Surrogate-model predictions for possibly hypothetical materials.

Calculations on Tl₂O₃ (thallic oxide) (P2/c, #13) with ML-HSE06 yield a predicted band gap of 0.23 eV.
Calculations on Ag(001) bonded to MgTiO₃(10−14) with ML-r2SCAN+rVV10 with HSE06 band edges yield an electron Schottky barrier of 1.08 eV.